Calculated results with some random noise added

According to approximate HSE06 hybrid DFT, the (Ba_Hf–V_O) defect complex in monoclinic hafnium oxide has a transition level below conduction band (-1/-2) of 0.52 eV.
According to approximate HSE06 hybrid DFT, the (Mg_Al–V_Al) defect complex in wurtzite aluminum nitride (P6_3mc, no. 186) (remark: Mg_Al–v_Al can rearrange into a lower defect) has a transition level below conduction band (0/-1) of 4.54 eV.
According to approximate HSE06 hybrid DFT, Ca on Al's site next to Ti on Al's site in alpha-Al2O3 (R-3c) has a binding energy (positive if they attract) (Ca_Al(0) + Ti_Al(+1) → Ca_Al–Ti_Al(+1)) of -0.07 eV.
At the approximate HSE06 hybrid DFT level, migration of the Ca interstitial in boron nitride (BN) (P6_3/mmc, no. 194) (hexagonal, charge state +2) shows a migration barrier (within the (0 0 1) plane) of 0.94 eV.
At the approximate HSE06 hybrid DFT level, the (Sn_Ga–Zr_Ga) defect complex in beta-gallium oxide shows a binding energy (positive if they attract) (Sn_Ga(+1) + Zr_Ga(+1) → Sn_Ga–Zr_Ga(+2)) of -0.66 eV.
According to approximate HSE06 hybrid DFT, the (La_Hf–Y_Zr) defect complex in HZO (HfZrO4) (Pc, no. 7) (an ordered alloy) has a transition level above valence band (0/-2) of 0.97 eV.
At the approximate HSE06 hybrid DFT level, the (B_C–H_i) defect complex in 3C-silicon carbide (F-43m, no. 216) shows a binding energy (positive if they attract) (B_C(0) + H_i(+1) → B_C–H_i(+1)) of 0.65 eV.
According to approximate HSE06 hybrid DFT, the (As_N–Ca_Ga) defect complex in hexagonal gallium nitride (remark: As_N–Ca_Ga(+4) can rearrange into a lower defect; As_N–Ca_Ga(+4) may not be converged; As_N–Ca_Ga can rearrange into a lower defect; the host may rearrange around As_N–Ca_Ga(+4)) has a binding energy (positive if they attract) (Fermi level at the valence band's top) of 1.59 eV.
At the approximate HSE06 hybrid DFT level, the (C_O–Cl_O) defect complex in monoclinic zirconia (P2_1/c, no. 14) (remark: the host may rearrange around C_O–Cl_O(+7); C_O–Cl_O(+7) may not be converged; a level of C_O–Cl_O may be missing) shows a transition level above valence band (+7/+4) of 2.42 eV.